compound	symmetry	system	method	result
NaScHfO4	Pmc2_1	-	ML-r2SCAN	formation enthalpy -3.4 eV per atom
BaGe8O2	P-3m1	(10-11)-oriented surface	ML-r2SCAN	ionization potential 4.4 eV